Predictions of a model fitted to DFT:

Sm(HCO$_{2}$)$_{3}$ (R3m, No. 160) by ML-r²SCAN => average electron effective mass 1.37 mₑ
two-layer ThOTe slab by ML-r2SCAN+rVV10 (remark: this method failed a lab check) => work of separation W$_{sep}$ 0.330 J m⁻²
GaAs$_{1-x}$Sb$_{x}$ (x = 0.75)/Zn$_{0.5625}$Cd$_{0.3125}$Mg$_{0.125}$Se heterojunction, pseudomorphic on GaSb(110) by ML-HSE06 + spin-orbit coupling (remark: this method failed a lab check) => E$_{c}$(Zn$_{0.5625}$Cd$_{0.3125}$Mg$_{0.125}$Se) - E$_{c}$(GaAs$_{0.25}$Sb$_{0.75}$) -0.15 eV
SrS (Fm-3m, No. 225), vacancy-mediated sulfur self-diffusion, ion charge: -2, path: the easiest by ML-r2SCAN+rVV10 on a learned potential's paths => activation energy for migration 1.86 eV
LiGa$_{3}$HfZrO$_{9}$ (P2$_{1}$/m, No. 11) by ML-PBEsol => shear modulus of elasticity 55 GPa
KPrSnTe3 (R3m) by ML-r2SCAN+rVV10 => E$_{f}$ -1.17 eV atom⁻¹
Sc$_{4}$CuC$_{2}$Sb (P-6m2, No. 187), (Sc_Cu + Cu_Sc) defect complex, charge: 0 by ML-r²SCAN => swap energy ΔE$_{swap}$ for two nearby atoms 2.62 eV
SrSn(PO4)2 (C2/m), Sr and Sn on each other's sites, charge: 0 by ML-r²SCAN => swap energy ΔE$_{swap}$ for two nearby atoms 5.04 eV
C$_{16}$H$_{14}$Sb$_{4}$S$_{2}$ (Pc, No. 7) by ML-HSE06 => predicted band-gap energy 2.48 eV
MgWO$_{4}$ (010) with a Mo (110) overlayer by ML-r2SCAN+rVV10 (remark: this method failed a lab check) => W$_{sep}$ 1.24 J m⁻²
Tl$_{2}$GeO$_{5}$ (C2/c, No. 15), (2 0 -1) face by ML-r2SCAN+rVV10 => E$_{vac}$ − E$_{VBM}$ 7.26 eV
non-crystalline C$_{34}$H$_{45}$Sb$_{21}$ (1.984 g/cm3) by ML-r²SCAN (remark: a learned potential made the glass) => low-frequency dielectric constant 11.4
TiZr3 (P63/mmc), (0001) surface by ML-r²SCAN => WF 4.26 eV
SrPt$_{2}$In$_{5}$ (Immm, No. 71) by ML-r²SCAN => E$_{f}$ -0.62 eV atom⁻¹
ZnTe/Cd$_{x}$Mg$_{1-x}$Se (x = 0.375) heterojunction, pseudomorphic on InP(110) by ML-HSE06 + spin-orbit coupling (remark: this method failed a lab check) => E$_{v}$(ZnTe) - E$_{v}$(Cd$_{0.375}$Mg$_{0.625}$Se) 1.50 eV
Pm-3m ScAl3(110) on P-4m2 AlInP2(100) [zincblende (110)] by ML-r2SCAN+rVV10 (remark: this method failed a lab check) => W$_{sep}$ 1.79 J m⁻²
Fe (100)/monolayer MoSSe (Se side down) contact by ML-r2SCAN+rVV10 => W$_{ad}$ (unrelaxed) 1.15 J m⁻²
TiAu3 (Pm-3m), (211) surface by ML-RPBE => OH adsorption energy (RPBE) -1.14 eV
Ca$_{2}$AsI (10-14) deposited on Ni$_{2}$Si (001) by ML-r2SCAN+rVV10 (remark: this method failed a lab check) => W$_{sep}$ 1.54 J m⁻²
V$_{2}$Co$_{3}$Zn (Cmmm, No. 65) by ML-r²SCAN => E$_{f}$ -0.10 eV atom⁻¹
non-crystalline Ge$_{0.67}$Sn$_{0.19}$Ga$_{0.14}$O$_{1.93}$ by ML-r2SCAN+rVV10 (remark: a learned potential made the glass) => Young modulus 64 GPa
Cu alloyed with Br (T = 700 K) by ML-r²SCAN => Gibbs free energy of grain boundary segregation -1.12 eV
amorphous Ge72Mg28 oxynitride with 24% N by ML-HSE06 (remark: a learned potential made the glass) => predicted energy gap including band tails 3.64 eV
bilayer CrBr3 by ML-r2SCAN+rVV10 (remark: this method failed a lab check) => work of separation W$_{sep}$ 0.202 J m⁻²